A fitted model's guesses (not first-principles results):

formula & space group & system & method & heat of solution from its element [eV] \\
\hline
zirconium (Zr) & P6_3/mmc & isolated Ge impurity & ML-DFT-r2SCAN & -1.07 \\
Pt & Fm-3m & dilute Zn solute & ML-DFT-r2SCAN & -1.56 \\
bcc hafnium & - & isolated Al impurity & ML-DFT-r2SCAN & -0.55 \\
manganese (Mn) & Im-3m & isolated Nb impurity & ML-DFT-r2SCAN & -0.01 \\
bcc magnesium & - & isolated Ni impurity & ML-DFT-r2SCAN & 0.28 \\
tin (Sn) & P6_3/mmc & isolated Ti impurity & ML-r²SCAN+rVV10 & 1.25 \\
Nb & Im-3m & dilute Zr solute & ML-DFT-r2SCAN & 0.41 \\
tungsten (W) & - & isolated Pt impurity & ML-DFT-r2SCAN & 0.93 \\